| Formula | Symmetry | Functional | Bulk modulus B$_{0}$ [GPa] |
|---|---|---|---|
| Tb$_{20}$Ta$_{6}$P$_{9}$Se$_{5}$ | I4/mmm | ML-r2SCAN+rVV10 | 97 |
| ScNi$_{3}$B | Pm-3m | ML-r²SCAN | 179 |
| Y6Ge2BiSe3 | C2/m | ML-r2SCAN+rVV10 | 72 |
| Cr$_{2}$Rh$_{3}$C | R-3m | ML-r²SCAN | 225 |
| FeCo$_{9}$ | P4/m | ML-r²SCAN | 210 |
| Ga$_{2}$Hf$_{2}$O$_{7}$ | P-1 | ML-r²SCAN | 184 |
| Sr$_{3}$Ti$_{2}$O$_{6}$ | Immm | ML-r2SCAN+U | 125 |
| ScHf$_{8}$Nb$_{7}$C$_{16}$ | P-1 | ML-GGA-PBEsol | 277 |
| Cu5Si2 | P4/mmm | ML-r²SCAN | 153 |
| LiAmO$_{2}$ | Pnma | ML-r²SCAN | 103 |
| Y$_{2}$MgNi$_{2}$ | Cmmm | ML-r²SCAN | 67 |
| Zn$_{3}$In$_{2}$Bi$_{2}$Te$_{4}$ | Cm | ML-r²SCAN | 33.9 |